Ba0.5Pb0.5SnO3/BaTiO3 on BaHf0.5Sn0.5O3(001) | an ML model of a dielectric-dependent hybrid + SOC (remark: this method failed a lab check) | valence band offset of Ba0.5Pb0.5SnO3 with respect to BaTiO3: -0.39 eV
melt-quenched amorphous W0.85Ba0.15OxNy (N/(N+O) = 0.5) | ML-r2SCAN+rVV10 (remark: a learned potential made the glass) | mass density ρ_m: 7.66 g/cc
1L-PdSe2 contacted by Pt (100) | ML-r2SCAN+rVV10 | unrelaxed work of adhesion: 2.27 J m-2
Mn3Rh4Ge(112) surface (No. 123) | ML-RPBE | H adsorption energy (RPBE): -0.57 eV
Cu2HgGeSeS3 (No. 8), Cu-site Mg | ML-r2SCAN with HSE06 band edges (remark: further charges may be stable) | (0/+1) charge transition level above the VBM: 0.91 eV
LiThAgAs2 (P-3m1) | ML-HSEsol | ion-clamped dielectric constant: 12.6
amorphous Hf62Zr23Y10Si5 oxide | ML-r2SCAN+rVV10 (remark: a learned potential made the glass) | Young's modulus: 140 GPa
hexagonal perovskite Ba5Ta4O15, neutral O-site vacancy, O-rich | ML-r²SCAN | formation energy E_f: 6.44 eV
Sr39LaCu15HgO64 (No. 8) | ML-r2SCAN+U | enthalpy of formation: -2.32 eV per atom
P21/c Ba3P14(010) on I222 Ag2BaSnSe4(001) | ML-r2SCAN+rVV10 (remark: this method failed a lab check) | interface separation energy: 0.42 J m-2
BaNa4Al4Cu3H24 (No. 12) | ML-HSE | estimated band gap: 2.46 eV
Y2MgRu2 (No. 127) | ML-r²SCAN | free-carrier plasma frequency: 2.70 eV